Machine-learning estimates, not calculations

- HfO2 in Pca21, nearest-neighbour pair of Si occupying one O site and an extra O atom between lattice sites: ML-HSE06 (remark: shallow levels aren't counted) transition level above valence band (+2/0) 3.32 eV
- HfZrO4 in Pc, Sc substituting for Zr next to Ta at a Hf site, an ordered alloy: surrogate HSE06 (remark: shallow levels aren't counted) (+1/0) level measured from the valence band maximum 0.56 eV
- 4H-SiC, B-on-C substitution as a nearest neighbour of the F_Si substitutional defect: ML-estimated HSE06 (remark: shallow levels aren't counted) E(+1/0) − E_VBM 1.21 eV